Estimates, from a fitted model

For each compound: ML-estimated band-gap energy [electron-volts]; ML-estimated volume per atom [Å³]; ML-estimated Young's modulus [gigapascals]; ML-estimated room-temperature thermal conductivity [W/(m K)]; ML-estimated formation enthalpy [eV/atom]
EuGd1.8Pr0.2S4 = 1.72 24 87 1.26 -2.37
Ga5Si(PbS3)4 = 2.43 23 49.0 0.79 -0.77
Zn0.98Co0.02O = 3.34 12.0 117 24.2 -1.80
O0.99Ge0.01 = 3.49 14.2 12.8 2.51 0.08
C2NS2Br3 [P2_12_12_1] = 2.92 24 11.9 1.50 0.16
CsSbAs2Se6 = 1.46 30 24.1 0.53 -0.40
Bi2O0.9Te2.1 [R-3m] = 0.34 28 50 0.77 -0.46
LiBi3(BrO2)2 = 2.96 18.7 59 0.92 -1.42
Cd3Bi6IO10 = 2.53 18.2 63 0.91 -1.21
RbFeAg3Cl6 [R-3c] = 2.69 25 22.2 0.388 -1.08
Cs1.6Rb0.4Ga2S5 = 3.11 29 28.5 0.88 -1.17
FeNiF5 = 3.63 12.2 98 4.18 -2.40
Sr2.91Ca0.09Ti2O7 = 3.35 12.9 211 2.37 -3.41
Cs2Mg2.76Pb0.24Se4 = 2.79 31 31.8 0.68 -1.43
Li2La2SiSe6 = 2.50 24 60 0.89 -1.64
Cu(NCO)2 = 2.26 13.2 24.6 3.13 -0.22
Ge0.9Sn0.1Te = 0.62 28 49.3 1.24 -0.22
SbSe2PbCl = 1.41 27 36.6 0.54 -0.57
Ga2CuSe2.9S0.1O10 = 3.16 13.2 71 2.32 -1.33
CaAgBiSe3 = 0.88 26 54 0.495 -0.88
Cs2PS2.1Si0.9 = 2.78 32 20.6 0.65 -1.15
SrYb2Mn4O13 = 1.49 10.8 213 3.15 -2.52
K3YS3 = 3.20 30 35.2 1.89 -1.77
CoCl1.85Br0.15 [R-3m] = 3.80 22 29.8 2.24 -1.06
Ti(WO4)2 = 3.44 16.6 90 3.70 -2.46
SnH6Ir2S = 2.57 12.0 56 2.95 -0.18
MgHf0.96Zr0.04O3 = 6.19 11.1 253 5.2 -3.56
ZnInAlSe4 = 2.53 25 57 2.17 -0.87
GaSb0.88As0.12 = 0.64 28 84 11.1 -0.23
LiNaCdSe2 [P-3m1] = 2.11 23 49.0 1.53 -1.09
K2Se0.6S0.4 = 1.96 36 24.3 2.66 -1.34
CaNdMn1.6Lu0.4O6.04 = 1.54 11.5 206 2.48 -2.97